Properties predicted by machine learning for possibly hypothetical materials (not calculations):

| crystal | symmetry | functional | electron density-of-states effective mass [m_e] |
|---|---|---|---|
| Li₂MgZnAsP | P1̄ | ML-r2SCAN+rVV10 | 0.55 |